Learned estimates of DFT results for possibly hypothetical materials (not simulated directly):

* Cd₀.₂₅Zn₀.₇₅O/In₀.₁₈₇₅Ga₀.₈₁₂₅N heterostructure, (0001) orientation, at the in-plane lattice constant of GaN: ML-HSE06+SOC (remark: this method failed a lab check) hole barrier from the first layer into the second 0.0 eV
* ZnS₀.₅₆₂₅Se₀.₁₂₅Te₀.₃₁₂₅/Al₀.₃₁₂₅Ga₀.₆₈₇₅As₀.₅₆₂₅P₀.₄₃₇₅ heterostructure, (110) orientation, at the in-plane lattice constant of In₀.₃₇₅Al₀.₆₂₅As: ML-HSE06+SOC (remark: this method failed a lab check) hole barrier from the first layer into the second -0.4 eV
* In₀.₂₅Ga₀.₇₅As₀.₁₈₇₅Sb₀.₈₁₂₅/GaAs₀.₀₆₂₅Sb₀.₉₃₇₅ heterostructure, (110) orientation, at the in-plane lattice constant of AlSb: ML-HSE06+SOC (remark: this method failed a lab check) hole barrier from the first layer into the second -0.1 eV
* Hg₀.₃₁₂₅Mg₀.₆₈₇₅S₀.₅₆₂₅Te₀.₄₃₇₅/ZnTe heterostructure, (001) orientation, at the in-plane lattice constant of GaAs: ML-HSE06+SOC (remark: this method failed a lab check) hole barrier from the first layer into the second -0.7 eV
* ZnS₀.₂₅Se₀.₆₈₇₅Te₀.₀₆₂₅/GaAs heterostructure, (001) orientation, at the in-plane lattice constant of GaAs: ML-HSE06+SOC (remark: this method failed a lab check) hole barrier from the first layer into the second -0.8 eV
* In₀.₅₆₂₅Al₀.₄₃₇₅As₀.₉₃₇₅P₀.₀₆₂₅/In₀.₁₂₅Al₀.₇₅Ga₀.₁₂₅Sb heterostructure, (001) orientation, at the in-plane lattice constant of InAs: ML-HSE06+SOC (remark: this method failed a lab check) hole barrier from the first layer into the second -0.5 eV
* GaAs0.875P0.125/In0.125Ga0.875As on InP(001): ML-HSE06+SOC (remark: this method failed a lab check) hole barrier from the first layer into the second 0.0 eV
* ZnTe/MgSe heterostructure, (110) orientation, at the in-plane lattice constant of CdS₀.₁₈₇₅Se₀.₈₁₂₅: ML-HSE06+SOC (remark: this method failed a lab check) hole barrier from the first layer into the second 1.8 eV
* In₀.₉₃₇₅Al₀.₀₆₂₅As₀.₂₅P₀.₇₅/InP heterostructure, (001) orientation, at the in-plane lattice constant of In₀.₆₈₇₅Ga₀.₃₁₂₅As: ML-HSE06+SOC (remark: this method failed a lab check) hole barrier from the first layer into the second 0.1 eV
* GaAs₀.₁₂₅Sb₀.₈₇₅/In₀.₁₂₅Ga₀.₈₇₅As₀.₃₁₂₅Sb₀.₆₈₇₅ heterostructure, (001) orientation, at the in-plane lattice constant of GaSb: ML-HSE06+SOC (remark: this method failed a lab check) hole barrier from the first layer into the second 0.0 eV
* Zn₀.₄₃₇₅Cd₀.₅₆₂₅Se/Hg₀.₁₂₅Mg₀.₈₇₅S heterostructure, (001) orientation, at the in-plane lattice constant of InP: ML-HSE06+SOC (remark: this method failed a lab check) hole barrier from the first layer into the second 1.0 eV
* InAs/In₀.₁₈₇₅Al₀.₅Ga₀.₃₁₂₅P₀.₁₈₇₅Sb₀.₈₁₂₅ heterostructure, (001) orientation, at the in-plane lattice constant of AlAs₀.₃₇₅Sb₀.₆₂₅: ML-HSE06+SOC (remark: this method failed a lab check) hole barrier from the first layer into the second -0.3 eV
* Zn₀.₃₁₂₅Cd₀.₆₈₇₅S/Ge heterostructure, (001) orientation, at the in-plane lattice constant of In₀.₃₇₅Ga₀.₆₂₅As: ML-HSE06+SOC (remark: this method failed a lab check) hole barrier from the first layer into the second -1.9 eV
* AlAs₀.₉₃₇₅P₀.₀₆₂₅/In₀.₃₁₂₅Al₀.₆₈₇₅As₀.₁₂₅P₀.₈₇₅ heterostructure, (001) orientation, at the in-plane lattice constant of InP: ML-HSE06+SOC (remark: this method failed a lab check) hole barrier from the first layer into the second 0.1 eV
* GaAs₀.₃₁₂₅Sb₀.₆₈₇₅/In₀.₂₅Al₀.₇₅Sb heterostructure, (001) orientation, at the in-plane lattice constant of GaSb: ML-HSE06+SOC (remark: this method failed a lab check) hole barrier from the first layer into the second 0.2 eV
* Al₀.₁₈₇₅Ga₀.₈₁₂₅As₀.₃₁₂₅P₀.₆₈₇₅/Al₀.₁₂₅Ga₀.₈₇₅As₀.₇₅P₀.₂₅ heterostructure, (110) orientation, at the in-plane lattice constant of AlP: ML-HSE06+SOC (remark: this method failed a lab check) hole barrier from the first layer into the second -0.4 eV